Estimated by a model fitted to DFT

| crystal | theory | remark | result |
|---|---|---|---|
| hexagonal MnBi (10-10) on cubic NiAl (110) | ML-estimated r2SCAN+rVV10 | - | work per unit area to separate the interface into two free surfaces 1.44 J/m^2 |
| tetragonal Hf<sub>2</sub>Si (101) on hexagonal Zr (0001) | ML-estimated r2SCAN+rVV10 | - | work per unit area to separate the interface into two free surfaces 3.61 J/m^2 |
| tetragonal BaMoO<sub>4</sub> (001) on cubic SrZrO<sub>3</sub> (110) | ML-estimated r2SCAN+rVV10 | - | work per unit area to separate the interface into two free surfaces 1.03 J/m^2 |
| Fd-3m HfW2(111) on Pbcn W2C(010) | ML-estimated r2SCAN+rVV10 | - | work per unit area to separate the interface into two free surfaces 5.84 J/m^2 |
| matlockite-type PbBrF (001) on tetragonal MgH<sub>2</sub> (110) | ML-estimated r2SCAN+rVV10 | - | work per unit area to separate the interface into two free surfaces 0.25 J/m^2 |
| cubic Ir (100) on trigonal AgScSe<sub>2</sub> (10-12) | ML-estimated r2SCAN+rVV10 | this method failed a lab check: work of separation | work per unit area to separate the interface into two free surfaces 2.35 J/m^2 |
| Fm-3m Co(111) on R-3 MgTiO3(0001) | ML-estimated r2SCAN+rVV10 | this method failed a lab check: work of separation | work per unit area to separate the interface into two free surfaces 0.82 J/m^2 |
| tetragonal FePd (101) on oP<sub>10</sub>-CrB<sub>4</sub> (100) | ML-estimated r2SCAN+rVV10 | - | work per unit area to separate the interface into two free surfaces 4.09 J/m^2 |
| mullite-type Bi<sub>2</sub>Al<sub>4</sub>O<sub>9</sub> (100) on spinel Mg<sub>2</sub>GeO<sub>4</sub> (110) | ML-estimated r2SCAN+rVV10 | - | work per unit area to separate the interface into two free surfaces 1.57 J/m^2 |
| spinel ZnCr<sub>2</sub>O<sub>4</sub> (100) on rock-salt KH (100) | ML-estimated r2SCAN+rVV10 | - | work per unit area to separate the interface into two free surfaces 1.37 J/m^2 |
| ScN (001) (rock salt structure) with a TiN (001) overlayer | ML-estimated r2SCAN+rVV10 | this method failed its lab check | reversible work per unit area to separate the interface into two free surfaces 0.86 J/m^2 |
| orthorhombic CoB (210) on fcc Co (100) | ML-estimated r2SCAN+rVV10 | - | work per unit area to separate the interface into two free surfaces 4.18 J/m^2 |
| Cmc21 Bi2GeO5(100) on P63mc InN(10-10) | ML-estimated r2SCAN+rVV10 | - | work per unit area to separate the interface into two free surfaces 1.9 J/m^2 |
| BN (0001) (layered boron nitride structure) with an Al (001) overlayer | ML-estimated r2SCAN+rVV10 | this method failed its lab check | reversible work per unit area to separate the interface into two free surfaces 0.3 J/m^2 |
| cubic YZn (110) on cubic MgTe<sub>2</sub> (110) | ML-estimated r2SCAN+rVV10 | this method failed a lab check: work of separation | work per unit area to separate the interface into two free surfaces 2.1 J/m^2 |
| CdSb-type ZnAs (100) on rhombohedral LaAlO<sub>3</sub> (01-12) | ML-estimated r2SCAN+rVV10 | - | work per unit area to separate the interface into two free surfaces 1.41 J/m^2 |
| MoSi<sub>2</sub> (110) (molybdenum disilicide structure) with an Os (0001) overlayer | ML-estimated r2SCAN+rVV10 | this method has passed no lab check, and failed one on pairs that react | reversible work per unit area to separate the interface into two free surfaces 4.76 J/m^2 |
| Pm-3n Nb3Sn(111) on P-3m1 SrMg2As2(0001) | ML-estimated r2SCAN+rVV10 | this method failed a lab check: work of separation | work per unit area to separate the interface into two free surfaces 2.18 J/m^2 |
| tetragonal CoSn<sub>2</sub> (110) on tetragonal YSi<sub>2</sub> (103) | ML-estimated r2SCAN+rVV10 | - | work per unit area to separate the interface into two free surfaces 1.75 J/m^2 |
| cubic BP (110) on cubic LaN (100) | ML-estimated r2SCAN+rVV10 | - | work per unit area to separate the interface into two free surfaces 0.88 J/m^2 |
| hexagonal YCu<sub>5</sub> (10-10) on rhombohedral KNdS<sub>2</sub> (0001) | ML-estimated r2SCAN+rVV10 | this method failed a lab check: work of separation | work per unit area to separate the interface into two free surfaces 0.55 J/m^2 |
| vacancy-ordered double perovskite Cs<sub>2</sub>ZrCl<sub>6</sub> (110) on tetragonal AlInAs<sub>2</sub> (112) [zincblende (110)] | ML-estimated r2SCAN+rVV10 | - | work per unit area to separate the interface into two free surfaces 0.19 J/m^2 |
| cubic TiN (100) on cubic RbAu (110) | ML-estimated r2SCAN+rVV10 | this method failed a lab check: work of separation | work per unit area to separate the interface into two free surfaces 0.73 J/m^2 |
| tetragonal HfH<sub>2</sub> (101) on orthorhombic Sb<sub>2</sub>S<sub>3</sub> (100) | ML-estimated r2SCAN+rVV10 | this method failed a lab check: work of separation | work per unit area to separate the interface into two free surfaces 0.81 J/m^2 |
| cubic MgRh<sub>2</sub>O<sub>4</sub> (100) on cubic BaZrO<sub>3</sub> (100) | ML-estimated r2SCAN+rVV10 | - | work per unit area to separate the interface into two free surfaces 2.17 J/m^2 |
| cubic ScSb (100) on rhombohedral CaCO<sub>3</sub> (10-14) | ML-estimated r2SCAN+rVV10 | this method failed a lab check: work of separation | work per unit area to separate the interface into two free surfaces 0.48 J/m^2 |
| cubic HfRu (110) on cubic YPt<sub>3</sub> (100) | ML-estimated r2SCAN+rVV10 | - | work per unit area to separate the interface into two free surfaces 4.98 J/m^2 |
| cuprite Cu<sub>2</sub>O (111) on cubic PbSe (100) | ML-estimated r2SCAN+rVV10 | - | work per unit area to separate the interface into two free surfaces 1.09 J/m^2 |
| trigonal IrGe<sub>4</sub> (0001) on bcc Na (111) | ML-estimated r2SCAN+rVV10 | - | work per unit area to separate the interface into two free surfaces 1.44 J/m^2 |
| rhombohedral Ni<sub>3</sub>S<sub>2</sub> (10-11) on orthorhombic TaVO<sub>5</sub> (100) | ML-estimated r2SCAN+rVV10 | this method failed a lab check: work of separation | work per unit area to separate the interface into two free surfaces 0.4 J/m^2 |
| tetragonal NiSi<sub>3</sub>P<sub>4</sub> (102) on rhombohedral PrAlO<sub>3</sub> (10-14) | ML-estimated r2SCAN+rVV10 | - | work per unit area to separate the interface into two free surfaces 1.04 J/m^2 |
| cubic LuPd (100) on wurtzite-derived Mg<sub>2</sub>PN<sub>3</sub> (100) | ML-estimated r2SCAN+rVV10 | this method failed a lab check: work of separation | work per unit area to separate the interface into two free surfaces 1.82 J/m^2 |